A fitted model's guesses for known or invented materials (not calculations):

Crystal; Space group; Functional; Log moment slope with log volume
orthorhombic IrMnAu; Imma, #74; ML-r²SCAN; 0.54
trigonal NiTe2O6; P-31m, #162; ML-r2SCAN+U; 0.01
tetragonal HfAl3Co11Ni9; P4/mmm, #123; ML-r²SCAN; 0.77
cubic CrGe3; Pm-3m, #221; ML-r²SCAN; 1.55
triclinic SrVMoO6; P1, #1; ML-r2SCAN+U; 0.17
monoclinic Li6Mn2Al3Ga3O14; P2_1, #4; ML-r2SCAN+U+rVV10; 0.06
triclinic ZnCdCu4B4O12; P-1, #2; ML-r²SCAN; 0.06
hexagonal Sc3NiAl3As2; P-62m, #189; ML-r²SCAN; 1.88
trigonal InGaMo2O8; P-3m1, #164; ML-r2SCAN+U; 0.00
tetragonal Ir3Mn2Rh; P4/mmm, #123; ML-r²SCAN; 1.00
triclinic FeCoSiPPd4; P1, #1; ML-r²SCAN; 0.67
tetragonal CaMnCoN2; I-4m2, #119; ML-r²SCAN; 1.38
tetragonal Sr5ZrCu2Ge5; I4/mmm, #139; ML-r²SCAN; 0.50
Ti2VCuIr2Al2; P-4m2; ML-r²SCAN; 0.88
hexagonal CoW2; P6_3/mmc, #194; ML-r²SCAN; 6.20
Mg4TaSi4Ni2Pd4; P-4m2; ML-r²SCAN; 3.47
orthorhombic Ba2CrSe3; Pnma, #62; ML-r2SCAN+rVV10; 0.18
orthorhombic LaMn2Zn10; Cmcm, #63; ML-r²SCAN; 0.64
rhombohedral Sc4TaRu5; R-3m, #166; ML-r²SCAN; 5.99
tetragonal Co2CrIr2CuAl2; P-4m2, #115; ML-r²SCAN; 1.22
cubic Ta6VRh; Pm-3, #200; ML-r²SCAN; 4.75
trigonal HfVSnB; P-3m1, #164; ML-r²SCAN; 6.29
monoclinic Sr2CuO2F2; P2_1, #4; ML-r²SCAN; 0.13